crystal  space group  functional  remark  result
hexagonal LaRhGa  No. 189  ML-r2SCAN meta-GGA  -  shear modulus 27.2 GPa
ML WSSe (Se side down) contacted by Ir(100)  -  ML-r²SCAN+rVV10 with HSE06 band edges  this method failed a lab check  electron barrier 1.12 eV
tetragonal SrS<sub>2</sub>(112) covered by monoclinic BiVO<sub>4</sub>(010)  -  ML-r²SCAN+rVV10 with HSE06 band edges  -  valence offset (film less substrate) -2.44 eV
junction between HgZnTe (62.5% Hg) and Zn<sub>0.375</sub>Cd<sub>0.625</sub>Se<sub>0.5625</sub>Te<sub>0.4375</sub>, coherently strained to (110)-oriented CdTe  -  ML-HSE06 with spin–orbit coupling  this method failed a lab check  hole barrier from the first layer into the second 0.43 eV
LaCl2F  C2/c  ML-r2SCAN meta-GGA  -  predicted band gap 4.85 eV
Ba4SrO5  P4/nmm  ML-HSE06, on the structure from r²SCAN  -  electronic permittivity 3.61
Ta<sub>2</sub>B/Si(110) Schottky contact  -  ML-r2SCAN meta-GGA  -  interface energy 1.09 J/m²
rhombohedral KTbSrZnSeS<sub>3</sub>  No. 160  ML-HSE06 hybrid DFT  4f levels left out  predicted band gap 2.57 eV